Surrogate-model predictions

## P4̄2₁c Pd₄Se(001) on Cmc2₁ Ca₃Ti₂O₇(100)
surrogate r2SCAN+rVV10 results
remark: this method failed a lab check: work of separation
work of separation: 1.7 J/m²

## Pnma Sr3SiO(100) on P4/nmm LiOH(001)
surrogate r2SCAN+rVV10 results
work of separation: 0.6 J/m²

## Fd-3m MgAl2O4(100) on P-3m1 BaMg2Sb2(0001)
surrogate r2SCAN+rVV10 results
work of separation: 1.5 J/m²

## P-3m1 NiTe2(0001) on F-43m GaP(100)
surrogate r2SCAN+rVV10 results
remark: this method failed a lab check: work of separation
work of separation: 0.4 J/m²

## P6̄m2 WC(112̄0) on Fm3̄m PtIn₂(111)
surrogate r2SCAN+rVV10 results
work of separation: 2.4 J/m²

## Pm3̄n Mo₃Si(100) on I4₁/a SrZnF₄(001)
surrogate r2SCAN+rVV10 results
remark: this method failed a lab check: work of separation
work of separation: 0.8 J/m²

## P6̄m2 ZrTe(101̄0) on Pm3̄m TbMg(100)
surrogate r2SCAN+rVV10 results
work of separation: 2.1 J/m²

## Pm3̄m HfRu(100) on Pm3̄m YPt₃(100)
surrogate r2SCAN+rVV10 results
work of separation: 6 J/m²

## Pm3̄m Ba₃SnO(100) on R3̄m CaCN₂(011̄2)
surrogate r2SCAN+rVV10 results
remark: this method failed a lab check: work of separation
work of separation: 0.9 J/m²

## P6̄2m TaN(112̄0) on P6₃/mcm Y₅Si₃(101̄0)
surrogate r2SCAN+rVV10 results
work of separation: 3.1 J/m²

## Ia3̄ Pr₂O₃(110) on Pnma GdScO₃(100)
surrogate r2SCAN+rVV10 results
work of separation: 1.7 J/m²

## I4₁md NbP(101) on Pnma Pt₂Ge₃(100)
surrogate r2SCAN+rVV10 results
work of separation: 3.3 J/m²

## P6₃mc AlN(101̄0) on Fm3̄m LaP(100)
surrogate r2SCAN+rVV10 results
work of separation: 1.1 J/m²

## R3̄c AlF₃(0001) on P3̄m1 CaMg₂Bi₂(0001)
surrogate r2SCAN+rVV10 results
work of separation: 1.1 J/m²

## P6₃/mmc MnAs(101̄0) on Fm3̄m SrO(100)
surrogate r2SCAN+rVV10 results
remark: this method failed a lab check: work of separation
work of separation: 0.6 J/m²

## Pm-3m ZrRh3(111) on P63/mmc Zr(0001)
surrogate r2SCAN+rVV10 results
work of separation: 4.9 J/m²